Surrogate-model predictions

Calculations on Fe at a site normally held by Al as a nearest neighbour of Be on the Al sublattice in α-Al2O3 with ML-predicted HSE06 (remark: shallow levels aren't counted) yield a thermodynamic +3/+2 level above the valence band of 0.04 eV.
With ML-estimated HSE06, we obtain for the V_Hf-N_i complex in monoclinic HfO2 (remark: shallow levels aren't counted) a transition level for +1/-1 relative to the VBM of 1.95 eV.